Surrogate-model predictions for materials that may not exist:

ML-r2SCAN with HSE06 band edges run on Al4SiO8 (C2/m), point defect Ge_Al (remark: further charges may be stable) finished: transition level above valence band (+1/0) = 5.0 eV
ML-HSE run on Tb2O(SeO3)2 (P21), O vacancy (remark: further charges may be stable; 4f levels left out) finished: transition level above valence band (+1/0) = 2.2 eV
ML-r2SCAN+rVV10 with HSE06 band edges run on MgCdGe2As4 (I-4), point defect In_Cd (remark: further charges may be stable) finished: transition level above valence band (+1/0) = 1.1 eV
ML-HSE run on MnInAlS4 (I-4), point defect Sb_In (remark: further charges may be stable) finished: transition level above valence band (+1/0) = 1.3 eV
ML-HSE run on La2Zr2O7 (C2/m), Cr on Zr's site (remark: further charges may be stable) finished: transition level above valence band (+1/0) = 2.2 eV
ML-DD-RSH-CAM run on zinc silicon nitride (ZnSiN2) (Pbca), point defect Va_N (remark: further charges may be stable) finished: transition level above valence band (+1/0) = 4.2 eV
ML-HSE run on AlNbO4 (C2/m), Nb vacancy (remark: further charges may be stable) finished: transition level above valence band (+1/0) = 1.4 eV
ML-r2SCAN with HSE06 band edges run on Li2W2S7 (P-1), point defect As_S (remark: further charges may be stable) finished: transition level above valence band (+1/0) = 0.7 eV
ML-HSE run on SrSi7Sb10 (P1), point defect Sr_i (remark: further charges may be stable) finished: transition level above valence band (+1/0) = 0.6 eV
ML-r2SCAN with HSE06 band edges run on Sr2(BO3)Br (P-3m1), interstitial Cu (remark: further charges may be stable) finished: transition level above valence band (+1/0) = 4.0 eV
ML-HSE run on LaPS (Pnma), point defect F_S (remark: further charges may be stable) finished: transition level above valence band (+1/0) = 0.7 eV
ML-PBE0 run on RaSiO3 (P212121), point defect P_Si (remark: further charges may be stable) finished: transition level above valence band (+1/0) = 5.7 eV
ML-r2SCAN with HSE06 band edges run on ordered Hf0.875Zr0.125O2 (P1), point defect Hf_i (remark: further charges may be stable) finished: transition level above valence band (+1/0) = 4.4 eV
ML-HSE run on strontium gallate (SrGa2O4) (P21/c), point defect Tb_Sr (remark: further charges may be stable; 4f levels left out) finished: transition level above valence band (+1/0) = 4.7 eV
ML-HSE run on Hf3ZrO8 (P1), interstitial Zr (remark: further charges may be stable) finished: transition level above valence band (+1/0) = 4.1 eV
ML-DD-RSH-CAM run on Cu3Ga3Te4Se2 (C2), point defect Bi_Ga (remark: further charges may be stable) finished: transition level above valence band (+1/0) = 0.5 eV